A fitted model's guesses for materials that may not exist (not simulated directly):

We ran ML-HSE06 on Rb8HBr4F3 (space group R-3m) and found that its predicted electronic band gap is 4.48 eV.